Estimates for ideal, clean interfaces

Within estimated r2SCAN+rVV10, antifluorite Li2O(111) grown on wurtzite-derived Zn2PN3(100) is found to have an interface separation energy of 0.95 J m⁻².